Estimates for ideal, clean interfaces

Pm3̄m TmIn₃(110)/Cmcm FeAl₆(100) interface | estimated r²SCAN+rVV10 | work of separation: 1.96 J m⁻²
P4/mmm MnPd(101)/Fm3̄m titanium nitride (100) interface | estimated r²SCAN+rVV10 | work of separation: 1.84 J m⁻²